Surrogate-model predictions for materials that may not exist

Crystal; Symmetry; Theory; Maximum Drude plasma frequency [eV]
tetragonal Y₂Ir₃Al₄Ge; P4̄m2; ML-r2SCAN meta-GGA; 5.0
monoclinic Ca₃Mg₄Al₇; C2/m; ML-r2SCAN meta-GGA; 4.3
La2ZnP4; I-4m2; ML-r2SCAN meta-GGA; 5.7
orthorhombic MoPd₆Nb; Amm2; ML-r2SCAN meta-GGA; 4.0
orthorhombic Sr₂Ni₃Sb₃; Immm; ML-r2SCAN+rVV10; 3.6
rhombohedral Ru₂Ni₃Pd; R3̄m; ML-r2SCAN meta-GGA; 5.1
monoclinic La₄CSeO₂; P2/m; ML-r2SCAN+rVV10; 3.9
trigonal Dy₂Rh₃In; P3̄m1; ML-r2SCAN meta-GGA; 2.9